Estimated by a model fitted to DFT

When the P-on-O substitution as a nearest neighbour of F substituting for O in α-quartz SiO2 is calculated with surrogate HSE06 (remark: shallow levels aren't counted), the E(0/-2) − E_VBM is 6.7 eV.
We ran estimated HSE06 on a complex of C replacing an O atom and Li at a Sn site in rutile SnO2 (remark: shallow levels aren't counted) and found that its ε(+5/+3) referenced to the valence band edge is 0.74 eV.
When the complex formed by interstitial Cu and interstitial vanadium in baddeleyite-type hafnia is calculated with surrogate DFT-HSE06 (remark: shallow levels aren't counted), the donor level (+/0) above E<sub>v</sub> is 4.45 eV.
We ran ML-estimated HSE06 on Cd on Al's site next to interstitial Ni in zinc-blende AlAs (space group F-43m) (remark: shallow levels aren't counted) and found that its transition level above valence band (+1/0) is 0.61 eV.
We ran ML-estimated HSE06 on P on N's site next to Y on Ga's site in wurtzite GaN (remark: shallow levels aren't counted) and found that its +4/+1 ionization level above the VBM is 0.13 eV.
When substitutional Al on the Ge sublattice next to a Ga_Si substitution in zinc-blende SiGe (an ordered alloy) is calculated with ML-HSE06 (remark: shallow levels aren't counted), the E(0/-1) − E_VBM is 0.12 eV.
We ran estimated HSE06 on the 1NN complex of the B_Ge substitutional defect with Hf on the Ge sublattice in tetragonal GeO2 (remark: shallow levels aren't counted) and found that its position of the 0/-1 level above the VBM is 0.69 eV.
We ran ML-HSE06 on K on B's site next to interstitial F in cubic BN (remark: shallow levels aren't counted) and found that its -2/-3 level relative to the VBM is 3.72 eV.
When substitutional P on the Ga site with substitutional Y on the Zn site as its nearest neighbour in InGaZnO4 (space group P2/m) (an ordered alloy) is calculated with ML-estimated HSE06 (remark: shallow levels aren't counted), the (+3/+1) level measured from the valence band maximum is 2.53 eV.
We ran ML-estimated HSE06 on the Sn_Zr-V_Zr complex in m-ZrO2 (remark: shallow levels aren't counted) and found that its 0/-1 ionization level above the VBM is 1.88 eV.
When Li at a site normally held by Hf paired with a single W atom replacing Hf at nearest-neighbour distance in Hf0.5Zr0.5O2 in hafnia's polar orthorhombic form, with Hf and Zr in alternate (001) planes is calculated with ML-HSE06 (remark: shallow levels aren't counted), the +3/+2 thermodynamic level (from VBM) is 0.3 eV.
We ran ML-predicted HSE06 on one Ag atom in place of a host La atom and C substituting for La on neighbouring sites in rhombohedral LaAlO3 (remark: shallow levels aren't counted) and found that its thermodynamic charge transition level (-3/-5) from the valence band is 4.42 eV.